Estimated by a model fitted to DFT

Formula	System	Theory	Migration barrier [eV]
4H-silicon carbide	migration of the Ba_{C}–V_{C} pair, q = -2	ML-predicted r2SCAN	4.84
anatase titanium dioxide	F interstitial migration, q = -1	ML-predicted r2SCAN	0.56
polar orthorhombic hafnia	Al interstitial migration, q = -1	estimated r2SCAN	1.5
ZnSe (zinc selenide)	Be interstitial migration, q = +2	ML-r2SCAN	0.6